Values estimated by a neural network for real and hypothetical materials (not calculations).

| Compound | Space group | Case | Theory | Remark | Result |
|---|---|---|---|---|---|
| triclinic K3Na3CaNdTl3Br14(001) slab | P1 | - | ML-RPBE | - | oxygen adsorption energy calculated with the RPBE functional 2.24 eV |
| triclinic La2Y2Sc5AlO15 | P1 | - | ML-hybrid DFT (HSE06) | - | predicted bandgap energy 5.75 eV |
| amorphous Ti53Si32Y15 oxide | - | - | ML-hybrid DFT (HSE06) | a learned potential made the glass | predicted bandgap with tail states 4.31 eV |
| triclinic Na4Li(ThN2)2(N3) | P-1 | - | ML-DFT (r2SCAN) | - | static εr 15.5 |
| Sc3CoC4/Si(001) Schottky contact, with Pt segregation | - | - | ML-r2SCAN with HSE06 band edges | this method failed a lab check | ΦBn 0.40 eV |
| RaSrBiI | R3m | - | ML-r2SCAN+rVV10 | - | B0 22.8 GPa |
| Ru(0001) on BaWO4(101) (scheelite structure) | - | - | ML-r2SCAN+rVV10 with HSE06 band edges | - | ΦBn 2.21 eV |
| InN | F-43m | In on N's site, in the growth that favours it most | ML-r2SCAN+rVV10 with HSE06 band edges | further charges may be stable | formation energy with the Fermi level at midgap 2.25 eV |
| ZnAs2F12 | P6/m | - | ML-r2SCAN+U+rVV10 | - | effective mass of electrons 0.72 mₑ |
| tetragonal W5Si3(101)/cubic ScPd3(111) interface | - | - | ML-r2SCAN+rVV10 | this method failed a lab check | work of separation W_sep 3.91 J m⁻² |
| monoclinic PbTb2Se4(001) slab | P2/m | - | ML-RPBE | - | oxygen adsorption energy calculated with the RPBE functional 1.38 eV |
| CsOH | Pnma | F on O's site, in the growth that favours it most | ML-r2SCAN with HSE06 band edges | further charges may be stable | formation energy with the Fermi level at midgap 0.29 eV |
| CaMoO4(001)/Sn(100) interface | - | - | ML-r2SCAN+rVV10 with HSE06 band edges | - | ΦBn 0.61 eV |
| amorphous (Ga2O3)0.307(SiO2)0.418(SrO)0.275 | - | - | an ML model of a learned potential | - | mass density ρm 3.59 g/cm^3 |
| Pd2Ga on GaAs(001) | - | - | ML-r2SCAN with HSE06 band edges | this method failed a lab check | ΦBn 0.77 eV |
| LaY2Os | Cmcm | - | ML-DFT (r2SCAN) | - | E_f -0.19 eV atom⁻¹ |
| rhombohedral Ag2Cl3Y6 | R-3c | - | ML-hybrid DFT (HSE06) | - | predicted bandgap energy 0.00 eV |
| Ti-doped Cu at 400 K | - | - | ML-DFT (r2SCAN) | - | grain boundary segregation free energy -0.48 eV |
| Li3Ag16Zn29 | R32 | - | ML-DFT (r2SCAN) | - | E_f -0.05 eV atom⁻¹ |
| cubic Rb2O(111)/tetragonal MgF2(110) heterojunction | - | - | ML-r2SCAN+rVV10 with HSE06 band edges | - | valence-band offset (Rb2O minus MgF2) 7.04 eV |
| M'-GdTaO4(010)/tetragonal HfO2(001) heterojunction | - | - | ML-r2SCAN+rVV10 with HSE06 band edges | 4f levels left out | valence-band offset (GdTaO4 minus HfO2) 0.00 eV |
| P42/nmc Zn3P2(001) on P4/nmm CaHI(001) | - | - | ML-r2SCAN+rVV10 with HSE06 band edges | - | valence-band offset (Zn3P2 minus CaHI) 3.05 eV |
| orthorhombic Li4Ce2Ti2Br5Cl9 | P212121 | - | ML-r2SCAN+U and HSE06 | - | electronic contribution to the dielectric constant 3.08 |
| amorphous Si0.96La0.04O0.298N1.121 | - | - | ML-r2SCAN+rVV10 | a learned potential made the glass | energy of formation from the elements -1.44 eV atom⁻¹ |
| tetragonal Ca4InGa7Au8 | P4mm | - | ML-DFT (r2SCAN) | - | B0 81 GPa |
| Nb in Ni at 850 K | - | - | ML-DFT (r2SCAN) | - | grain boundary segregation free energy -0.60 eV |
| orthorhombic MgAl2SiP4 | Pmn21 | P_Al defect | ML-DD-RSH-CAM | further charges may be stable | (+/0) level relative to the valence band maximum 1.61 eV |
| Ge/Zn0.6875Cd0.3125S0.8125Se0.1875 heterojunction grown on AlAs(110) | - | - | ML-HSE06+SOC | this method failed a lab check | valence-band offset (Ge minus Zn0.6875Cd0.3125S0.8125Se0.1875) 1.90 eV |
| Y5Si4 | P41212 | Y and Si on each other's sites, charge: 0 | ML-DFT (r2SCAN) | - | energy cost of swapping two nearby atoms 4.16 eV |
| Pd2Si(10−11)/TiAl(101) interface | - | - | ML-r2SCAN+rVV10 | this method failed a lab check | work of separation W_sep 3.15 J m⁻² |
| Cs5Nb2O4Cl9 | Immm | Nb vacancy, in the growth that favours it most | ML-r2SCAN+rVV10 with HSE06 band edges | further charges may be stable | formation energy with the Fermi level at midgap 3.93 eV |
| monoclinic barium tetrachloroaluminate | P2/c | - | ML-hybrid DFT (HSE06) | - | predicted bandgap energy 6.87 eV |